# Properties predicted by machine learning for known or invented materials (not simulated directly)

Au4N3PSn8 (R-3m, #166) / ML-DFT-r2SCAN / ħω_p (r²SCAN) 4.32 eV